Values estimated by a neural network for known or invented materials.

When rhombohedral MoS2 (0001)/Ca2GeO4 (010), coincidence cell 2 is calculated with ML-r2SCAN+rVV10 (remark: this method failed a lab check), the interfacial work of separation is 0.38 J m-2.
We ran ML-r2SCAN+rVV10 on PtS2 (0001)/tetragonal HfO2 (001) (remark: this method failed a lab check) and found that its interfacial work of separation is 0.35 J m-2.
We ran ML-r2SCAN+rVV10 on Ga4GeO8 (20-1)/TiO2 (110) [P4_2/mnm] (remark: this method failed a lab check) and found that its interfacial work of separation is 0.73 J m-2.
When B (01-12)/Sc3InN (111) is calculated with ML-r2SCAN+rVV10 (remark: this method failed a lab check), the interfacial work of separation is 4.10 J m-2.
When MoSi2 (101)/SrS2 (112) is calculated with ML-r2SCAN+rVV10 (remark: this method failed a lab check), the interfacial work of separation is 1.37 J m-2.
We ran ML-r2SCAN+rVV10 on WC (10-10)/ZrAl3 (001) (remark: this method failed a lab check) and found that its interfacial work of separation is 4.43 J m-2.
We ran ML-r2SCAN+rVV10 on trigonal Si3N4 (10-10)/MnPt (112) (remark: this method failed a lab check) and found that its interfacial work of separation is 2.82 J m-2.
We ran ML-r2SCAN+rVV10 on Ta2AlC (0001)/CaTe (100) (remark: this method failed a lab check) and found that its interfacial work of separation is 1.49 J m-2.
When Si3Ge (112) [diamond structure (110)]/ZrO3 (001) [P2_1/m] is calculated with ML-r2SCAN+rVV10 (remark: this method failed a lab check), the interfacial work of separation is 2.02 J m-2.
We ran ML-r2SCAN+rVV10 on Pnnm CuSe2(010) on P3121 Te(10-10) (remark: this method failed a lab check) and found that its interfacial work of separation is 0.33 J m-2.
We ran ML-r2SCAN+rVV10 on Fm-3m Rb2PtCl6(111) on P-3m1 ZrSe2(0001) (remark: this method failed a lab check) and found that its interfacial work of separation is 0.25 J m-2.
When P6/mmm YGa2(10-11) on Fd-3m LaNi2(111) is calculated with ML-r2SCAN+rVV10 (remark: this method failed a lab check), the interfacial work of separation is 2.32 J m-2.
When AlO2H (100)/LaSF (001) is calculated with ML-r2SCAN+rVV10 (remark: this method failed a lab check), the interfacial work of separation is 0.40 J m-2.
We ran ML-r2SCAN+rVV10 on PtS (112)/La4Ti3O12 (0001) (remark: this method failed a lab check) and found that its interfacial work of separation is 1.22 J m-2.
When RhSi (111)/Sr3SnO (100), coincidence cell 2 is calculated with ML-r2SCAN+rVV10 (remark: this method failed a lab check), the interfacial work of separation is 2.32 J m-2.
When P4/nmm PbClF(001) on Amm2 BaTiO3(100) is calculated with ML-r2SCAN+rVV10 (remark: this method failed a lab check), the interfacial work of separation is 0.60 J m-2.
When BaZnF4 (010)/PbZrO3 (100) is calculated with ML-r2SCAN+rVV10 (remark: this method failed a lab check), the interfacial work of separation is 0.58 J m-2.
We ran ML-r2SCAN+rVV10 on AlSb (110)/BaSnO3 (110) (remark: this method failed a lab check) and found that its interfacial work of separation is 1.77 J m-2.
We ran ML-r2SCAN+rVV10 on Li2S (110)/InS (010) (remark: this method failed a lab check) and found that its interfacial work of separation is 0.81 J m-2.
We ran ML-r2SCAN+rVV10 on GeSe (100)/Ba3P2O8 (0001) (remark: this method failed a lab check) and found that its interfacial work of separation is 0.29 J m-2.
When CuAl2 (211)/MoSe2 (0001) is calculated with ML-r2SCAN+rVV10 (remark: this method failed a lab check), the interfacial work of separation is 0.51 J m-2.
When ZrS2 (0001)/CuInSe2 (101) is calculated with ML-r2SCAN+rVV10 (remark: this method failed a lab check), the interfacial work of separation is 0.23 J m-2.
When FeAl3Si2 (001)/AgAuF4 (100) is calculated with ML-r2SCAN+rVV10 (remark: this method failed a lab check), the interfacial work of separation is 5.38 J m-2.
When In (101)/Ga2AsP (100) [zincblende (110)] is calculated with ML-r2SCAN+rVV10 (remark: this method failed a lab check), the interfacial work of separation is 0.90 J m-2.
When P63/mmc Nd(0001) on 4H SiC(10-10) is calculated with ML-r2SCAN+rVV10 (remark: this method failed a lab check), the interfacial work of separation is 3.49 J m-2.
We ran ML-r2SCAN+rVV10 on MgF2 (100)/CuScO2 (11-20), coincidence cell 3 (remark: this method failed a lab check) and found that its interfacial work of separation is 0.89 J m-2.
We ran ML-r2SCAN+rVV10 on Mg (10-11)/CuSe2 (101) (remark: this method failed a lab check) and found that its interfacial work of separation is 2.36 J m-2.
When GaP (100)/ZrS2 (0001) is calculated with ML-r2SCAN+rVV10 (remark: this method failed a lab check), the interfacial work of separation is 0.52 J m-2.
We ran ML-r2SCAN+rVV10 on MoSi2 (110)/Sr3SiO5 (101) (remark: this method failed a lab check) and found that its interfacial work of separation is 1.35 J m-2.
When R-3c NdAlO3(01-12) on Fm-3m SrO(100), fit 2 is calculated with ML-r2SCAN+rVV10 (remark: this method failed a lab check), the interfacial work of separation is 1.20 J m-2.
When monoclinic Ga2O3 (100)/Zr2InN (10-10) is calculated with ML-r2SCAN+rVV10 (remark: this method failed a lab check), the interfacial work of separation is 1.10 J m-2.
When MgI2 (0001)/ZrB2 (10-11) is calculated with ML-r2SCAN+rVV10 (remark: this method failed a lab check), the interfacial work of separation is 0.38 J m-2.